Estimates, from a fitted model

# ML-estimated lattice contribution to the thermal conductivity [W/(m K)]; ML-estimated highest phonon frequency [cm⁻¹]
Na2CuAs: 1.50 263
LiCaBiTe₂Se: 0.69 268
Ca(NiSb₃)₄: 1.99 233
CaNa2Te2: 1.99 189
Mn₂Ta₄SnO₁₃: 2.59 868
Ca₀.₀₁₈₈Sr₀.₉₂₁₂Fe₄Sb₁₂.₀₈: 1.71 245
K3Mg3Cd4P3Se13: 0.75 405
GeBiTe₃: 0.73 255
Ca₀.₉₈Fe₄Sb₁₁.₈₃₈₄Cl₀.₂₄₁₆: 1.52 259
Cs₃Y₃CuRh₂Se₁₀: 1.26 251
BeSnAs₂: 17.1 548
Nb₀.₈₆CoSb₀.₇₅Tm₀.₂₅: 5.1 290
Sm₀.₄₁Yb₀.₅₉MgGa₄: 2.64 274
BaBe2Sb2: 4.69 463
Fe₀.₇₃Co₀.₂₇As₂: 12.6 346
SiAsAu₃: 0.91 393
Gd(AgTe)₃: 0.483 164
Ce₀.₉₁Ru₃.₂Fe₀.₈Sb₁₁.₉₇: 1.55 256
ErMg₂Si₂: 4.88 362
GePd₆: 2.18 228
Fe₃Sb₂: 1.92 259
Yb₂Mg₂BiPt₃: 2.76 249
NbRhSb (F-43m): 4.75 223
Co₀.₈₇Ni₀.₁₃Sb₃: 5.4 269